| Compound | Space group | Case | Theory | Result |
|---|---|---|---|---|
| (100)-oriented InRh₂Sc surface | Fm3̄m | - | ML-DFT (r2SCAN) | electron work function 3.71 eV |
| (110)-oriented tripotassium hexafluorocuprate surface | Ia3̄ | from the bulk band edges | ML-hybrid DFT (HSE06) | valence band maximum below the vacuum level 7.72 eV |